Example 2.3. Nd2MnCoO6 has an ML-estimated static dielectric constant ε_s of 18.2.
Example 2.3. Cu5B3ClO9 has an ML-estimated atomic volume of 10.7 Å³.
Example 2.3. K4CoTeO6 has an ML-estimated atomic volume of 16.9 Å³.
Example 2.3. KHf3Ag5Te9 has an ML-estimated thermal conductivity of 0.439 W m⁻¹ K⁻¹.
Example 2.3. SrGeWO6 has an ML-estimated thermal conductivity of 1.81 W m⁻¹ K⁻¹.
Example 2.3. Sr2LaY2InTe8 has an ML-estimated energy gap of 0.05 electron-volts.
Example 2.3. Rb2Al10SiSb6Te9 has an ML-estimated energy gap of 2.28 electron-volts.
Example 2.3. Cs4Zr3Se15 has an ML-estimated energy gap of 2.34 electron-volts.
Example 2.3. perovskite ZnGeO3 (No. 62) has an ML-estimated energy gap of 3.75 electron-volts.
Example 2.3. GaCuGe4N5O3 (No. 36) has an ML-estimated highest phonon frequency of 1100 cm⁻¹.
Example 2.3. Ca3SbP has an ML-estimated Debye temperature of 320 K.
Example 2.3. Mg2Ge0.79Si0.21 (space group Fm-3m) has an ML-estimated thermal conductivity of 4.41 W m⁻¹ K⁻¹.